ordered Ba0.5Ca0.5DyOF3 (P4mm) by ML-r2SCAN, quasi-harmonic to first order → mean linear thermal expansion coefficient at room temperature from r2SCAN 16.6 ppm/K